Learned estimates of DFT results for real and hypothetical materials (not simulated directly):

At the ML-r2SCAN+rVV10 level, C1 Cl1 N2 Y1 in P2$_1$/m, No. 11 shows an average volume per atom of 14 Å³/atom. At the ML-r2SCAN+rVV10 level, Cs2 Na2 Se1 Te1 in P4mm, No. 99 shows a predicted smallest same-k valence-to-conduction gap with SOC of 2.4 eV. According to ML-r2SCAN+rVV10 and r2SCAN, Bi1 Cs1 Te2 in R-3m, No. 166 has a hole polaron binding energy of 34 meV. According to ML-r2SCAN with spin–orbit coupling, Br1 Cl1 Pd1 in P2$_1$/c, No. 14 has a CB spin-splitting coefficient α of 0.000 eV Å.